# Output of a DFT surrogate (not calculations)

| compound | functional | remark | result |
|---|---|---|---|
| Si1−xGex (x = 0.5)/Si1−xGex (x = 0.59375) interface on Si0.5Ge0.5(001) | ML-HSE06+SOC | this method failed a lab check | hole barrier from Si0.5Ge0.5 into Si0.40625Ge0.59375 -0.09 eV |
| Si/GaAs interface on AlP0.1875Sb0.8125(110) | ML-HSE06+SOC | this method failed a lab check | hole barrier from Si into GaAs -0.05 eV |
| Si1−xGex (x = 0.46875)/In0.375Al0.625As0.9375P0.0625 interface on InP(110) | ML-HSE06+SOC | this method failed a lab check | hole barrier from Si0.53125Ge0.46875 into In0.375Al0.625As0.9375P0.0625 0.63 eV |
| CdSe/HgxCd1−xS (x = 0.6875) interface on InP(001) | ML-HSE06+SOC | this method failed a lab check | hole barrier from CdSe into Hg0.6875Cd0.3125S 0.13 eV |
| AlSb/MgSe0.375Te0.625 on Zn0.5625Cd0.4375Se(001) | ML-HSE06+SOC | this method failed a lab check | hole barrier from AlSb into MgSe0.375Te0.625 1.38 eV |
| InxGa1−xP (x = 0.625)/AlAs1−xSbx (x = 0.3125) interface on In0.875Al0.125As(001) | ML-HSE06+SOC | this method failed a lab check | hole barrier from In0.625Ga0.375P into AlAs0.6875Sb0.3125 -0.12 eV |
| In0.1875Al0.3125Ga0.5As/In0.8125Ga0.1875As0.6875P0.3125 interface on ZnSe(001) | ML-HSE06+SOC | this method failed a lab check | hole barrier from In0.1875Al0.3125Ga0.5As into In0.8125Ga0.1875As0.6875P0.3125 -0.21 eV |
| GaAs1−xPx (x = 0.625)/ZnSe1−xTex (x = 0.75) interface on GaAs(001) | ML-HSE06+SOC | this method failed a lab check | hole barrier from GaAs0.375P0.625 into ZnSe0.25Te0.75 -0.29 eV |
| GaAs1−xPx (x = 0.5)/AlAs interface on In0.625Al0.375As(001) | ML-HSE06+SOC | this method failed a lab check | hole barrier from GaAs0.5P0.5 into AlAs 0.48 eV |
| GaAs1−xSbx (x = 0.375)/InxGa1−xAs (x = 0.25) interface on InP(001) | ML-HSE06+SOC | this method failed a lab check | hole barrier from GaAs0.625Sb0.375 into In0.25Ga0.75As 0.26 eV |
| AlxGa1−xSb (x = 0.8125)/InP interface on In0.5625Ga0.4375As(001) | ML-HSE06+SOC | this method failed a lab check | hole barrier from Al0.8125Ga0.1875Sb into InP 0.96 eV |
| Hg0.5Zn0.375Mg0.125S/InxGa1−xAs (x = 0.125) interface on GaAs(001) | ML-HSE06+SOC | this method failed a lab check | hole barrier from Hg0.5Zn0.375Mg0.125S into In0.125Ga0.875As -1.12 eV |